TiV(PO4)3 (space group R-3) by ML-r2SCAN+U+rVV10 (remark: without LO-TO splitting) -> highest-frequency Γ mode without LO–TO splitting 1238 1/cm